Surrogate-model predictions

* diamond cubic Si, complex of one H atom in an interstitial position and one Na atom in an interstitial position at nearest-neighbour separation: ML-estimated HSE06 binding energy for E_F pinned at mid-gap 0.55 eV
* monoclinic HfO2, Lu on the Hf sublattice immediately neighbouring Ag occupying one Hf site: estimated HSE06 binding energy for Ag_Hf(+1) + Lu_Hf(0) → Ag_Hf–Lu_Hf(+1) 0.71 eV